Approximate values from a learned model (not first-principles results).

Calculations on AlTlK2Te4 (I-42m, tetragonal) with ML-r²SCAN+rVV10 yield a me* (DOS) of 0.36 m_0.
Calculations on K2CsIrBr6 (P-3m1) with ML-r²SCAN+rVV10 yield a me* (DOS) of 2.9 m_0.
With ML-r²SCAN+rVV10, we obtain for ZrHSeBr (I4/mmm) a me* (DOS) of 2.22 m_0.
Calculations on HgScCsTe3 (Cmcm, orthorhombic) with ML-r²SCAN+rVV10 yield a me* (DOS) of 1.17 m_0.
With ML-r²SCAN+rVV10, we obtain for MgBe8C3N2 (I-4m2) a me* (DOS) of 0.67 m_0.
Calculations on ZrBa2As2N6 (R-3m, rhombohedral) with ML-r²SCAN yield a me* (DOS) of 0.93 m_0.
With ML-r²SCAN, we obtain for Rb2CoH5 (P4/mmm) a me* (DOS) of 2.32 m_0.
With ML-r²SCAN+U, we obtain for Ga2NiO4 (Pnma, orthorhombic) a me* (DOS) of 0.31 m_0.
Calculations on Mg3Rb2GeP4 (C222, orthorhombic) with ML-r²SCAN+rVV10 yield a me* (DOS) of 0.56 m_0.
Calculations on CsTl2AgCl4 (Cmcm) with ML-r²SCAN+rVV10 yield a me* (DOS) of 0.80 m_0.
With ML-r²SCAN+rVV10, we obtain for SrGeTe2 (P4/mmm, tetragonal) a me* (DOS) of 0.55 m_0.
With ML-r²SCAN+U, we obtain for SrCdNiAs2O8 (P-1, triclinic) a me* (DOS) of 0.37 m_0.
Calculations on Rb2Na4P6Pb3O21 (P222, orthorhombic) with ML-r²SCAN yield a me* (DOS) of 5.2 m_0.
Calculations on BaMoAs2O8 (C2/m, monoclinic) with ML-r²SCAN yield a me* (DOS) of 11.1 m_0.
Calculations on PdCo3P4O16 (Pm, monoclinic) with ML-r²SCAN+U yield a me* (DOS) of 6.5 m_0.
With ML-r²SCAN, we obtain for KTlNaF6 (C2) a me* (DOS) of 9.9 m_0.